ML estimates for materials that may not exist (not simulated directly).

When Al5Ga4CuMo31Rh5 (space group P4/mmm) is calculated with ML-r2SCAN meta-GGA, the reflectance trough wavelength is 482 nm.
When triclinic C₁₂H₃₂VF₂N₄O₄ (space group P1̄, no. 2) is calculated with ML-r2SCAN+rVV10 shifted to the HSE06 gap, the refractive index at 589 nm is 1.58.
When the (001) triclinic Ti₄GeN₄ surface (space group P1̄, no. 2) is calculated with ML-r2SCAN meta-GGA, the average surface stress (fxx + fyy)/2 (positive in tension) is 1.95 N/m.
When tetragonal CaLa₂ScCo₁₀Ag₄ (space group P4/mmm, no. 123) is calculated with ML-r2SCAN meta-GGA, the smallest eigenvalue of the unscreened plasma frequency tensor is 2.27 eV.
When cubic Pt₃Al₂Sn₂ intermetallic (space group F4̄3m, no. 216) is calculated with ML-r2SCAN meta-GGA, the cohesive energy per atom with spin-orbit coupling (SOC) is 4.85 eV per atom.
When triclinic Na₄Co₃Ti₃Nb₂O₁₆ (space group P1, no. 1) is calculated with ML-r2SCAN meta-GGA, the largest atom-resolved magnetic moment is 2.50 μ_B.
We ran ML-r2SCAN+rVV10 on triclinic Fr₂KAl₃Ga₃As₇ (space group P1, no. 1) and found that its energy separation to the next conduction band is 0.40 eV.
When tetragonal Li₇ZnAsSe (space group I4/mmm, no. 139) is calculated with ML-r2SCAN meta-GGA, the best-axis ρλ is 28.3 ×10⁻¹⁶ Ω m².